compound & theory & energy per unit area to separate the interface into unrelaxed slabs [J/m2] \\
\hline
single-layer BiOI in contact with Ir(111) & ML-r2SCAN+rVV10 & 0.6 \\
single-layer MoSSe (S side down) in contact with Ir(110) & ML-r2SCAN+rVV10 & 1.9 \\
single-layer SnS2 in contact with WSi2(110) & ML-r2SCAN+rVV10 & 3.2 \\
single-layer WSSe (S side down) in contact with HfTe2 & ML-r2SCAN+rVV10 & 0.3 \\
monolayer MoTe2 on AuIn2(111) & ML-r2SCAN+rVV10 & 0.5 \\
monolayer PtSe2 on Sn(101) & ML-r2SCAN+rVV10 & 0.5 \\
single-layer InSe in contact with Pd(111) & ML-r2SCAN+rVV10 & 1.2 \\
single-layer arsenene in contact with Cu3Au(111) & ML-r2SCAN+rVV10 & 1.1 \\
single-layer BiOI in contact with PdTe2 & ML-r2SCAN+rVV10 & 0.2 \\
monolayer WSSe (S side down) on Tl(0001) & ML-r2SCAN+rVV10 & 0.5 \\
single-layer MoTe2 in contact with Au(110) & ML-r2SCAN+rVV10 & 0.9 \\
single-layer Bi2Te3 in contact with Sb(0001) & ML-r2SCAN+rVV10 & 0.3 \\